Neural-network predictions for known or invented materials (not calculations).

[ML-r²SCAN+rVV10 with HSE06 band edges] P63mc CdBr2(0001) [4H polytype] on R-3m YOF(0001): valence band lineup (film measured from the substrate) = -0.56 eV